| formula | symmetry | case | theory | result |
|---|---|---|---|---|
| ZnPd | P4/mmm, no. 123 | - | ML-PBEsol | resistivity ρ at 300 K 3.33 μΩ-cm |
| Ni7CuZn6Te | P-3m1 | - | ML-r2SCAN | bulk modulus B 138 GPa |
| V2Cu7SiAgRu5 | Pbam, no. 55 | - | ML-r2SCAN | Drude plasma frequency 3.28 eV |
| Hf3IrC4 | Pm-3m, no. 221 | neutral vacancy on the C sublattice (V_C), C-rich conditions | ML-r2SCAN | formation enthalpy -0.19 eV |